Surrogate-model predictions

Q: What does ML-estimated HSE give for a C_O-Sr_Ga pair in beta-Ga2O3 (C2/m) (remark: shallow levels aren't counted)?
A: The trap level Et − Ev (+1/0) is 2.94 eV.

Q: What does ML-HSE give for an Ag_Si-Li_i pair in Si (remark: shallow levels aren't counted)?
A: The acceptor ionization energy (0/−1) is 0.77 eV.

Q: What does ML-estimated HSE give for an O_N-O_i pair in GaN (remark: shallow levels aren't counted)?
A: The trap level Et − Ev (+1/−1) is 1.71 eV.

Task: estimate the surrogate HSE result for a Ti_Hf-Cr_i pair in orthorhombic HfO2 (Pca21) (remark: shallow levels aren't counted).
Answer: acceptor ionization energy (0/−1) 4.14 eV

Task: estimate the ML-HSE result for a Mg_Ge-Sc_Ge pair in alpha-quartz GeO2 (P3121) (remark: shallow levels aren't counted).
Answer: trap level Et − Ev (−2/−3) 4.31 eV

Task: estimate the surrogate HSE result for a Cl_C-Cl_C pair in 4H-SiC (P63mc) (remark: shallow levels aren't counted).
Answer: trap level Et − Ev (+1/0) 2.39 eV

Task: estimate the estimated HSE result for a Ga_Zr-Cu_i pair in monoclinic ZrO2 (remark: shallow levels aren't counted).
Answer: trap level Et − Ev (−2/−3) 5.19 eV

Task: estimate the ML-predicted HSE result for a Lu_Cu-Sr_Cu pair in cuprite Cu2O (remark: shallow levels aren't counted).
Answer: trap level Et − Ev (+2/+1) 0.94 eV

Q: What does ML-predicted HSE give for an In_Sn-Cr_i pair in alpha-SnO (remark: shallow levels aren't counted)?
A: The trap level Et − Ev (+2/+1) is 0.42 eV.

Task: estimate the ML-predicted HSE result for Lu on Zn's site next to N on O's site in wurtzite ZnO (P63mc) (remark: shallow levels aren't counted).
Answer: trap level Et − Ev (+1/0) 0.81 eV

Task: estimate the surrogate HSE result for In on Be's site next to a vacancy of O in wurtzite BeO (P63mc) (remark: shallow levels aren't counted).
Answer: trap level Et − Ev (−2/−3) 8.35 eV

Task: estimate the estimated HSE result for a Ta_Al-Zr_Al pair in sapphire (Al2O3) (remark: shallow levels aren't counted).
Answer: trap level Et − Ev (−2/−3) 7.81 eV

Q: What does ML-HSE give for Mn on Al's site next to Sr on Al's site in wurtzite AlN (P63mc) (remark: shallow levels aren't counted)?
A: The trap level Et − Ev (+1/0) is 1.22 eV.

Q: What does ML-predicted HSE give for interstitial Cr next to interstitial Ni in zinc-blende GaP (F-43m) (remark: shallow levels aren't counted)?
A: The acceptor ionization energy (0/−1) is 2.22 eV.

Q: What does ML-estimated HSE give for Hf on Ga's site next to a vacancy of O in InGaZnO4 (P2/m) (an ordered alloy) (remark: shallow levels aren't counted)?
A: The trap level Et − Ev (+3/+1) is 2.33 eV.

Task: estimate the surrogate HSE result for Re on Hf's site next to Y on Zr's site in HfZrO4 (Pc) (an ordered alloy) (remark: shallow levels aren't counted).
Answer: trap level Et − Ev (−1/−2) 4.71 eV